README: all listed values are machine-learned estimates of what the stated method would give and should not be cited as calculations or measurements. Some random noise has been added.

The relaxed separation work that ML-predicted r²SCAN+rVV10 assigns to the interface between Au(111) and Si-ended La2SiO5(010) containing Si impurities at 2.4e14 cm⁻² (remark: this method failed a lab check: a work of adhesion's change between two substrates) is 0.9 J m-2.
For the total binding energy (energy released on assembling the neutral cluster from isolated neutral defects) of the TeSeV complex in Ge, ML-predicted HSE yields 4.7 eV.
The ML-predicted HSE prediction for the binding energy (positive if they attract) (between neutral defects) of substitutional Sc on the Sn site adjacent to W in an interstitial position in tetragonal SnO is -0.6 eV.
For an extra H atom between lattice sites bound to the dopant-decorated vacancy Bi3V in diamond-cubic Ge (Fd$\bar{3}$m), the ML-predicted HSE trapping energy (energy released when the neutral cluster binds one more neutral interstitial) is 1.8 eV.
